Surrogate-model predictions for possibly hypothetical materials (not simulated directly).

- CaGdAsO [P63mc], at 300 K: ML-r²SCAN frequency at which the normalised accumulated lattice thermal conductivity reaches 50% 59.1 cm-1
- Ba3ZrSn2O9 [P-3m1], at 300 K: ML-r²SCAN frequency at which the normalised accumulated lattice thermal conductivity reaches 50% 72.9 cm-1
- CdPSbSi [I2_12_12_1], at a temperature of 300 K: ML-r2SCAN+rVV10 frequency at which the normalised accumulated lattice thermal conductivity reaches 50% 29.6 cm-1
- Co4Mg2OS7 [Cc], at a temperature of 300 K: ML-r²SCAN frequency at which the normalised accumulated lattice thermal conductivity reaches 50% 60.4 cm-1
- Ag2O7S2 [C2/m], at a temperature of 300 K: ML-r²SCAN frequency at which the normalised accumulated lattice thermal conductivity reaches 50% 59.0 cm-1
- RbErS2 (rubidium erbium sulfide) [R-3m], at a temperature of 300 K: ML-r2SCAN+rVV10 frequency at which the normalised accumulated lattice thermal conductivity reaches 50% 58.3 cm-1
- O7Si2Tb2 [Fd-3m], at a temperature of 300 K: ML-r²SCAN frequency at which the normalised accumulated lattice thermal conductivity reaches 50% 71.4 cm-1
- SrEr2NiO5 (strontium erbium nickel oxide) [Immm], at a temperature of 300 K: ML-r2SCAN+U frequency at which the normalised accumulated lattice thermal conductivity reaches 50% 71.3 cm-1
- Bi2S4Se2Sr3 [R-3m], at a temperature of 300 K: ML-r2SCAN+rVV10 frequency at which the normalised accumulated lattice thermal conductivity reaches 50% 43.4 cm-1
- RbAlO2 (rubidium aluminum oxide) [Pna2_1], at a temperature of 300 K: ML-r²SCAN frequency at which the normalised accumulated lattice thermal conductivity reaches 50% 131 cm-1
- B2MnO5Sn [P2_1/c], at a temperature of 300 K: ML-r2SCAN+U frequency at which the normalised accumulated lattice thermal conductivity reaches 50% 46.4 cm-1
- NaO2 (sodium oxide) [Pnnm], at a temperature of 300 K: ML-r²SCAN frequency at which the normalised accumulated lattice thermal conductivity reaches 50% 72.6 cm-1
- RaMo2O5 [Pbcn], at 300 K: ML-r2SCAN+U frequency at which the normalised accumulated lattice thermal conductivity reaches 50% 62.2 cm-1
- RbIrF5 (rubidium iridium fluoride) [C2/c], at a temperature of 300 K: ML-r²SCAN frequency at which the normalised accumulated lattice thermal conductivity reaches 50% 41.5 cm-1
- Ag2NiRhF7 (silver nickel rhodium fluoride) [Imma], at a temperature of 300 K: ML-r2SCAN+U frequency at which the normalised accumulated lattice thermal conductivity reaches 50% 54.7 cm-1
- Zn4MnS5 [P-42m], at 300 K: ML-r²SCAN frequency at which the normalised accumulated lattice thermal conductivity reaches 50% 47.0 cm-1
- CaTi3CoO11 (calcium titanium cobalt oxide) [P1], at a temperature of 300 K: ML-r2SCAN+U+rVV10 frequency at which the normalised accumulated lattice thermal conductivity reaches 50% 65.3 cm-1
- FeO56P16W7 [P-1], at a temperature of 300 K: ML-r2SCAN+U frequency at which the normalised accumulated lattice thermal conductivity reaches 50% 42.5 cm-1
- KBr [Fm-3m], at 300 K: ML-r2SCAN+rVV10 frequency at which the normalised accumulated lattice thermal conductivity reaches 50% 53.0 cm-1
- Ca3PtMnO6 [R-3c], at 300 K: ML-r2SCAN+U frequency at which the normalised accumulated lattice thermal conductivity reaches 50% 68.0 cm-1
- HMgRaSbSr [Pc], at a temperature of 300 K: ML-r2SCAN+rVV10 frequency at which the normalised accumulated lattice thermal conductivity reaches 50% 34.3 cm-1
- Rb2PuPb4Se7 [Ama2], at 300 K: ML-r2SCAN+rVV10 frequency at which the normalised accumulated lattice thermal conductivity reaches 50% 21.9 cm-1
- Rb2NiIO6 [R-3], at 300 K: ML-r²SCAN frequency at which the normalised accumulated lattice thermal conductivity reaches 50% 53.0 cm-1
- Sr2CSbO6 [R-3], at 300 K: ML-r²SCAN frequency at which the normalised accumulated lattice thermal conductivity reaches 50% 67.2 cm-1
- F17PW6 [C2], at a temperature of 300 K: ML-r2SCAN+U+rVV10 frequency at which the normalised accumulated lattice thermal conductivity reaches 50% 28.3 cm-1
- Al2Ca2O7Si [P2_1], at a temperature of 300 K: ML-r²SCAN frequency at which the normalised accumulated lattice thermal conductivity reaches 50% 84.5 cm-1
- RbCoCl3 (rubidium cobalt chloride) [P6_3/mmc], at a temperature of 300 K: ML-r2SCAN+U+rVV10 frequency at which the normalised accumulated lattice thermal conductivity reaches 50% 63.9 cm-1
- MnWSnO6 [P42nm], at 300 K: ML-r2SCAN+U frequency at which the normalised accumulated lattice thermal conductivity reaches 50% 66.9 cm-1
- CdLaO6Te [C2], at a temperature of 300 K: ML-r2SCAN+U frequency at which the normalised accumulated lattice thermal conductivity reaches 50% 50.3 cm-1
- MgNb2F12 (magnesium niobium fluoride) [P-1], at a temperature of 300 K: ML-r2SCAN+rVV10 frequency at which the normalised accumulated lattice thermal conductivity reaches 50% 44.7 cm-1
- BiV3O9 [P-1], at 300 K: ML-r²SCAN frequency at which the normalised accumulated lattice thermal conductivity reaches 50% 49.6 cm-1
- Ca3SGe [P21/c], at 300 K: ML-r2SCAN+rVV10 frequency at which the normalised accumulated lattice thermal conductivity reaches 50% 49.7 cm-1